Estimated by a model fitted to DFT

| formula | symmetry | case | theory | remark | result |
|---|---|---|---|---|---|
| θ-Al2O3 | - | Cr_i-H_i pair | surrogate HSE06 | shallow levels aren't counted | transition level below conduction band (+1/0) 2.66 eV |
| HfO2 | Pca21 | Fe hopping via vacancies, polar orthorhombic, on Hf's site, paired with a vacancy of Hf, charge 0 | ML-estimated r2SCAN | - | activation energy for migration 2.93 eV |
| beta-Ga2O3 | - | Be_Ga-Mn_i pair | estimated HSE06 | shallow levels aren't counted | E(0/-1) − E_VBM 4.17 eV |
| tetragonal ZrO2 | - | interstitial vanadium diffusion, doubly positive | surrogate r²SCAN | - | migration barrier 2.42 eV |
| wurtzite GaN | P63mc | Ti on Ga's site next to interstitial Be | surrogate HSE06 | shallow levels aren't counted | +2/+1 level, VBM-referenced 2.88 eV |
| c-Si | - | nearest-neighbor pair of a Li interstitial and an extra, interstitial Li atom | estimated HSE06 | - | energy released by the reaction Li_i(+1) + Li_i(+1) → Li_i–Li_i(+2) -0.39 eV |
| 4H-SiC | P63mc | B substituting for Si next to a Cl interstitial | estimated HSE06 | shallow levels aren't counted | transition level for +1/0 relative to the VBM 0.03 eV |
| zinc-blende GaAs | F-43m | B_Ga-Na_i pair | ML-predicted HSE06 | - | E_B (neutral) -0.09 eV |
| InGaZnO4 | P2/m | Mg occupying one In site immediately neighbouring Ca occupying one Ga site, an ordered alloy | ML-estimated HSE06 | shallow levels aren't counted | E_C − ε(0/-1) 2.32 eV |